Estimates for ideal, clean interfaces

We ran ML-predicted r²SCAN+rVV10 on Fd-3m LaRh2(100) on Pm-3m MgPd(111) and found that its separation work is 2.89 J m⁻².
When cubic LaMg(110) covered by hexagonal Nb2GaC(0001) is calculated with ML-predicted r²SCAN+rVV10, the separation work is 2.73 J m⁻².
We ran ML-predicted r²SCAN+rVV10 on tetragonal ZnGa2Te4(100) covered by orthorhombic CuSbS2(001) and found that its separation work is 0.31 J m⁻².
We ran ML-predicted r²SCAN+rVV10 on trigonal Sc2C(01-11) covered by cubic CoSi2(111) and found that its separation work is 3.07 J m⁻².